Values estimated by a neural network:

When Pd₃Ir₄Mg₅Ca in I4/m, #87 is calculated with ML-r2SCAN, the cohesive energy E_c including the spin-orbit interaction is 4.16 eV/atom.
When LaCaSrSbO₆ in P1̄, #2 is calculated with ML-r2SCAN, the cohesive energy E_c including the spin-orbit interaction is 5.61 eV/atom.